Output of a DFT surrogate for materials that may not exist.

Compound	Theory	Remark	Valence band discontinuity ΔEv (positive if higher in K0.5Na0.5TaO3) [eV]
K0.5Na0.5TaO3/Sr0.5Ca0.5Zr0.75Ti0.25O3 heterojunction, pseudomorphic on Ba0.5Sr0.5Zr0.75Hf0.25O3(001)	an ML model of a dielectric-dependent hybrid + SOC	this method failed a lab check	0.36